Note: every value here is a machine-learned estimate of the named method's result; none was calculated or measured. Some random noise has been added.

As for the nearest-neighbour configuration of Pt occupying one Ge site and an extra Al atom between lattice sites in Ge (Fd-3m), the pair stabilization energy (energy saved by combining two neutral defects into a neutral complex) with estimated HSE06 comes out at 2.3 eV.
When a dopant-vacancy complex of composition Si4V in Ge (Fd-3m) with the W interstitial attached is treated with estimated HSE06, the trapping energy (energy released when the neutral cluster binds one more neutral interstitial) is 4.4 eV.
The interstitial binding energy (relative to the existing neutral cluster and a distant neutral interstitial, positive if bound) that estimated HSE06 assigns to an extra W atom between lattice sites held at a vacancy with three B on neighbouring lattice sites in silicon is 4.12 eV.
Checked the estimated HSE06 binding energy (cost of moving the two defects far apart, all species neutral) for a single Ru interstitial in the first coordination shell of Ta at a site normally held by Si in SiGe and got 1.46 eV.
Checked the estimated HSE06 stepwise interstitial binding energy for a cluster of one Be substituted next to a vacancy in Ge (Fd-3m) with an interstitial W atom attached (remark: all defects neutral) and got 3.10 eV.
Checked the estimated HSE06 trapping energy (energy released when the neutral cluster binds one more neutral interstitial) for a cluster of one Se substituted next to a vacancy in germanium after capturing the Co interstitial and got 3.2 eV.
In estimated HSE06, the neutral-state binding energy associated with the 1NN complex of Re on the Si sublattice with an interstitial B atom in SiGe (F-43m) is 2.65 eV.
Note that the estimated HSE06 full dissociation energy (cost of separating the cluster into a vacancy and individual dopants, all neutral) for the dopant-decorated vacancy SbSn2V in Si is 2.95 eV.
The predicted defect-pair binding energy (all species neutral, positive for attraction) for a single Mg atom replacing Si adjacent to substitutional W in silicon, using estimated HSE06, is 1.4 eV.
If estimated HSE06 is used for the Nb interstitial bound to the BV complex in Ge (Fd-3m) (remark: all defects neutral), the resulting stepwise interstitial binding energy is 4.36 eV.
For the binding energy (cost of moving the two defects far apart, all species neutral) of the 1NN complex of the F interstitial with one Ru atom in an interstitial position in Ge, estimated HSE06 yields 1.4 eV.
For silicon containing one Hf atom in an interstitial position and substitutional Nb as nearest neighbours, the binding energy (separated minus paired, all defects neutral) at the estimated HSE06 level of theory is 1.65 eV.
In this work, the binding energy (separated minus paired, all defects neutral) for substitutional O on the Ge site in the first coordination shell of an interstitial Co atom in SiGe (F-43m) at the estimated HSE06 level is 2.3 eV.
Result for a single Te3V defect in germanium with an interstitial Al atom attached, estimated HSE06 level, incremental binding energy (separate cluster and interstitial minus the combined complex, all neutral): 1.6 eV.
